Example 2.3. GeC has an ML-estimated C_11 of 351 GPa. Example 2.3. Cs2KBiBr6 has an ML-estimated C_11 of 28.4 GPa. Example 2.3. SCl6 has an ML-estimated C_11 of 13.9 GPa.